| formula | symmetry | method | spin-splitting energy ΔE (VB) [meV] |
|---|---|---|---|
| CaKCs<sub>2</sub>Cl<sub>5</sub> | Cmc2<sub>1</sub>, orthorhombic | ML-r2SCAN + spin-orbit coupling | 1.16 |